Properties predicted by machine learning (not simulated directly).

crystal; symmetry; system; functional; result
CaIn2O4; I41/a; -; ML-r2SCAN meta-GGA; estimated band-gap energy 2.43 eV
K3BaTiGe3Se16; C2/c; Se/Ba site exchange, charge: 0; ML-r2SCAN meta-GGA; swap energy ΔE_swap for two nearby atoms 2.18 eV